Approximate values: calculated results with some random noise added.

Question: For the GaP/Si(001) heterojunction with Br incorporated interstitially at the interface (at a coverage of 1.69 × 10¹⁴ atoms cm⁻²), what is the segregation energy (from the interior of GaP) in approximate HSE06? Answer: -0.51 eV.
Our approximate r2SCAN estimate of the segregation energy (from the interior of Si) for F as an interstitial at the interface of GaP on Si(001) (0.84×10¹⁴ per cm²) is about -0.44 eV.
We consider Cl as an interstitial at the interface of Si0.75Ge0.25 on Si(110) (0.6×10¹⁴ per cm²) (remark: the alloy is an ordered stand-in), for which the approximate r2SCAN segregation energy (from the interior of Si) is about -0.19 eV.
The approximate r2SCAN value of the segregation energy (from the interior of Al0.5Ga0.5As) for Al- or Ga-site Mn at the Al0.5Ga0.5As-on-GaAs(001) interface (at a coverage of 1.56 × 10¹⁴ atoms cm⁻²) is about 0.00 eV.
Next is In substituting for Ge or Si at the Si0.75Ge0.25/Si(110) heterointerface (at a coverage of 0.6 × 10¹⁴ atoms cm⁻²) (remark: the alloy is an ordered stand-in), where approximate r2SCAN puts the segregation energy (from the interior of Si) at about -0.04 eV.
For a system consisting of Mg substituting for Ge or Si at the Si0.5Ge0.5/Si(001) heterointerface (at a coverage of 1.69 × 10¹⁴ atoms cm⁻²) (remark: the alloy is an ordered stand-in), the approximate HSE06 segregation energy (from the interior of Si) is -0.5 eV.
Evaluating the segregation energy (from the interior of Si) for In in place of Ge or Si at the interface of Si0.75Ge0.25 on Si(001) (0.84×10¹⁴ per cm²) (remark: the alloy is an ordered stand-in) with approximate r2SCAN gives -0.2 eV.
The approximate r2SCAN result for the segregation energy (from the interior of InAs) of interstitial H at the InAs/GaSb(001) interface (at a coverage of 1.33 × 10¹⁴ atoms cm⁻²) is about -0.01 eV.
Going by approximate r2SCAN, the segregation energy (from the interior of Si0.75Ge0.25) for lead occupying germanium or silicon sites at the interface of silicon grown on (001)-oriented Si0.75Ge0.25 (at a coverage of 0.83 × 10¹⁴ atoms cm⁻²) (remark: the alloy is an ordered stand-in) should be -0.16 eV.
The segregation energy (from the interior of Si0.5Ge0.5) for Ga in place of Ge or Si at the interface of Si0.5Ge0.5 on Si(110) (1.19×10¹⁴ per cm²) (remark: the alloy is an ordered stand-in), according to approximate HSE06, is -0.03 eV.
We consider the Si0.5Ge0.5/Si(110) heterojunction with F incorporated interstitially at the interface (at a coverage of 1.19 × 10¹⁴ atoms cm⁻²) (remark: the alloy is an ordered stand-in), for which the approximate r2SCAN segregation energy (from the interior of Si0.5Ge0.5) is 0.0 eV.
For reference, the approximate HSE06 segregation energy (from the interior of AlAs) for Al- or Ga-site Zn at the AlAs-on-GaAs(001) interface (at a coverage of 1.56 × 10¹⁴ atoms cm⁻²) is about -0.28 eV.
Next is interstitial fluorine at the interface of germanium grown on (001)-oriented silicon (at a coverage of 1.69 × 10¹⁴ atoms cm⁻²), where approximate HSE06 puts the segregation energy (from the interior of Ge) at -0.14 eV.
If you need the segregation energy (from the interior of Si) for Tl in place of Ge or Si at the interface of Ge on Si(110) (1.59×10¹⁴ per cm²), approximate HSE06 gives about -0.3 eV.
The approximate r2SCAN functional places the segregation energy (from the interior of Ge) for Li as an interstitial at the interface of GaAs on Ge(001) (0.78×10¹⁴ per cm²) at -0.14 eV.
